Estimates only: a machine-learned model predicted what each named method would give, and no value below is a calculation or measurement. Some random noise has been added.

Question: For a defect pair of substitutional molybdenum and a cobalt interstitial defect in Si, what is the E_bind (positive means attraction) for neutral defects in ML-estimated HSE06? Answer: 1.58 eV.
Evaluating the binding energy (positive if they attract) (between neutral defects) for the (Y(Ge) + Sb(Ge)) complex in zinc blende Si0.5Ge0.5 (an ordered alloy) with ML-estimated HSE06 gives 1.2 eV.
Based on ML-estimated r²SCAN, the segregation energy (best interface site versus semiconductor bulk, negative values favour pile-up) for the Na_i defect at the a-Y0.8Sr0.2O1.4/Si(100) interface (remark: an idealized interface; a learned potential made the glass) is estimated at -2.3 eV.
For the Cr interstitial at the plane of contact between Ga (α-gallium) and SiGe(100) (remark: an idealized interface), ML-estimated r²SCAN gives the bulk-to-interface transfer energy (dopant energy at the best interface site minus that in the semiconductor) as about -2.1 eV.
With ML-estimated r²SCAN, the solute segregation energy (energy with the dopant at its preferred interface site less that with it in the semiconductor) for an extra Cu atom between lattice sites located at the SiGe(100)/LaSi2 boundary (remark: an idealized interface) is -1.7 eV.
Modelling Au(001)/Al-terminated 211 MAX-structured Nb2AlC(0001) with a sheet density of 8.0e14 F atoms per cm² between film and substrate (remark: not checked against measurements) with ML-estimated r²SCAN, one finds that the relaxed work of separation (impurity left on the energetically preferred surface) is 0.81 J m⁻².
As for the Pt_i defect trapped by a vacancy decorated with three C on adjacent substitutional sites in diamond cubic Si (Fd-3m), the capture energy (drop in energy on adding one neutral interstitial to the neutral cluster) with ML-estimated HSE06 comes out at 3.2 eV.
For Sc on C's site next to interstitial H in C (Fd-3m), we find the ML-estimated HSE06 pairing energy (> 0 is attractive) for neutral pair from neutral constituents to be 5.3 eV.
For a system consisting of Cd(0001)/Al-terminated 211 MAX-structured Ti2AlN(0001) with 0.57 ML of S between film and substrate (remark: not checked against measurements), the ML-estimated r²SCAN film-substrate work of separation (including relaxation, with the impurity remaining on the surface where it is more stable) is 0.30 J m⁻².
ML-estimated HSE06 binding energy (positive if they attract) (between neutral defects) for a pair made of N on the Ge site and Sn on the Si site (N_{Ge}–Sn_{Si}) in zinc-blende SiGe (ordered alloy phase): about 0.93 eV.
The ML-estimated HSE06 number for the binding energy (positive if they attract) (between neutral defects) of a cobalt–scandium defect pair (Co_i–Sc_Ge) in zinc-blende Si0.5Ge0.5 (an ordered alloy) is 1.99 eV.
We consider a Sb atom occupying an In lattice site neighboring a Bi atom occupying an In lattice site in ZB indium phosphide, for which the ML-estimated HSE06 pairing energy for neutral defects (positive means attraction) is 0.6 eV.
Using ML-estimated HSE06, we find that the pair binding energy (neutral pair from neutral constituents, positive = bound) for a C–H defect pair (C_Ge–H_i) in Ge is 1.4 eV.
Modelling the complex formed by a sulfur interstitial and fluorine substituting for oxygen in cubic Sc2O3 (Ia-3) with ML-estimated HSE06, one finds that the association energy (energy released on pairing) for neutral defects is 3.6 eV.
If you need the binding energy (neutral pair from neutral constituents, energy released on pairing) for a B_Be-Co_Be pair in wurtzite BeO, ML-estimated HSE06 gives 2.11 eV.
